FeO6Sc3 (Ia-3)
functional: ML-r2SCAN+U
formation energy from the elements: -3.36 eV atom⁻¹